Machine-learning estimates, not calculations

Task: estimate the ML-estimated r2SCAN+rVV10 result for Pt(111) (Fm-3m)/CdS(11-20) (P6₃mc) (remark: this method failed a lab check: work of separation).
Answer: work of separation 1.4 J/m²

Task: estimate the ML-estimated r2SCAN+rVV10 result for Si₂N₂O(100) (Cmc2₁)/Ga₄GeO₈(001) (C2/m).
Answer: work of separation 2.1 J/m²

Q: What does ML-estimated r2SCAN+rVV10 give for CaH₂(100) (Pnma)/PtS(101) (P4₂/mmc)?
A: The work of separation is 1.9 J/m².

Q: What does ML-estimated r2SCAN+rVV10 give for NbIr₃(110) (Pm-3m)/MgAu(111) (Pm-3m)?
A: The work of separation is 3.9 J/m².

Task: estimate the ML-estimated r2SCAN+rVV10 result for Pb(001) on TaB(111) (CrB structure) (remark: this method has passed no lab check, and failed one on pairs that react).
Answer: work of separation 1.8 J/m²

Task: estimate the ML-estimated r2SCAN+rVV10 result for AlTi₄N₃(0001) (P6₃/mmc)/SrAu₂O₄(110) (I4₁/a) (remark: this method failed a lab check: work of separation).
Answer: work of separation 6.1 J/m²

Task: estimate the ML-estimated r2SCAN+rVV10 result for Fd-3m Co3O4(100) on P213 ZrOS(100).
Answer: work of separation 3 J/m²

Task: estimate the ML-estimated r2SCAN+rVV10 result for TiB(001) (Pnma)/MgSiAs₂(101) (I-42d) (remark: this method failed a lab check: work of separation).
Answer: work of separation 2.5 J/m²

Task: estimate the ML-estimated r2SCAN+rVV10 result for P-3m1 Tm2O2S(0001) on Cmcm BaZnOS(010).
Answer: work of separation 0.6 J/m²

Task: estimate the ML-estimated r2SCAN+rVV10 result for R-3m Ti5Al2C3(0001) on Fd-3m LaRu2(110).
Answer: work of separation 4.1 J/m²

Task: estimate the ML-estimated r2SCAN+rVV10 result for P21/c As2Se3(010) on P-4m2 AlInAs2(100) [zincblende (110)].
Answer: work of separation 0.5 J/m²

Q: What does ML-estimated r2SCAN+rVV10 give for Cu₆Sn₅(001) (C2/c)/CoPt(100) (P4/mmm)?
A: The work of separation is 3.5 J/m².